Q: What does ML-r2SCAN+rVV10 give for Im-3m Nb(110) on I41/a SrZnF4(001)?
A: The interface dipole is 0.74 eV.

Q: What does ML-r2SCAN+rVV10 give for I4/mmm Tb2O2Te(101) with a Fm-3m LiBr(100) overlayer?
A: The interface dipole is 1.23 eV.

Q: What does ML-r2SCAN+rVV10 give for P-4m2 Si3Ge(210) [diamond structure (310)] with a C2/m TaTe2(20-1) overlayer?
A: The interface dipole is 0.14 eV.

Task: estimate the ML-r2SCAN+rVV10 result for Fd-3m Ga(100) with a Pnma Ca2Si(001) overlayer.
Answer: interface dipole -1.70 eV